# Values estimated by a neural network for known or invented materials (not first-principles results)

formula & symmetry & system & method & remark & result \\
\hline
amorphous Si0.7Nb0.3Se1.84N0.2 on 4H-SiC & - & - & ML-r²SCAN with hybrid band edges & a learned potential made the glass; this method failed a lab check & conduction band offset (CBO, barrier for electrons) 0.7 eV \\
ZnSn6Ge2Os3S12 & P1 & (01-1) surface, from the bulk band edges & ML-r2SCAN & - & ionization potential (IP) 5.1 eV \\